Surrogate-model predictions

ML-estimated r2SCAN+rVV10 gives YH2 (111) with a tetragonal MoO2 (100) overlayer a work of separation of 2.13 J/m².

ML-estimated r2SCAN+rVV10 predicts that BiF3 (010) with a TbTe (100) overlayer (remark: this method failed a lab check: work of separation) has a work of separation of 1.24 J/m².

ML-estimated r2SCAN+rVV10 predicts that HgF2 (100) with a Ru5Si3 (100) overlayer (remark: this method failed a lab check: work of separation) has a work of separation of 2.71 J/m².

ML-estimated r2SCAN+rVV10 gives Im-3m Li(100) on Fd-3m NdPt2(100) a work of separation of 2.4 J/m².